Surrogate-model predictions

- ferroelectric orthorhombic HfO2, F_i-C_O complex: estimated hybrid DFT (HSE06) binding energy (positive = bound) for C_O^{•} + F_i′ → (C_O–F_i)^{×} 1.56 eV
- 4H-SiC, Ni_i-P_Si complex: ML-predicted hybrid DFT (HSE06) binding energy (positive = bound) for EF at the VBM -0.68 eV